amorphous Si29Sb13Se58; ML-r²SCAN with HSE06's shift (remark: a learned potential made the glass; this method failed a lab check); estimated Tauc gap: 1.83 eV
C4H7OYICl (space group P-1); ML-r²SCAN+rVV10; shear modulus: 6.2 GPa
amorphous Ge20Sb22Te58; ML-r²SCAN+rVV10 (remark: a learned potential made the glass); density: 5.71 g/cm³
Mn10V5S24 (space group P3_221), neutral vanadium vacancy (Vac_V), V-rich; ML-r²SCAN+rVV10; formation energy: 4.39 eV